Crystal; Symmetry; Case; Theory; Result
C27H33V3O5; P1; -; ML-r2SCAN; r2SCAN gap without the coupling 2.1 eV
orthorhombic Zn2Si5N8; Pmn2_1, #31; -; ML-HSE06; reflectance below the gap 0.12
tetragonal lanthanum nickel palladium antimonide (La2Ni4PdSb3); P-4m2, #115; -; ML-r2SCAN; daylight through a 10 nm film 34 %
orthorhombic CdSiN2; Pna2_1, #33; (120) face, from the bulk band edges; ML-HSE06; electron affinity 3.3 eV
monoclinic CdSbF5; C2/c, #15; -; ML-r2SCAN; elastic constant (C13) 29 GPa
K2SnW3O12; R32; -; ML-r2SCAN; hole mass (in the ab plane) 6 m_e
rhombohedral NbFe2Ni2AgPd18; R3m, #160; -; ML-r2SCAN; reflectance (550 nm) 65 %
tetragonal CdZnTe2(100) [zincblende (110)]/orthorhombic MgGeN2(010); -; -; ML-r2SCAN+rVV10 with HSE06 band edges; conduction offset (film less substrate) -1.0 eV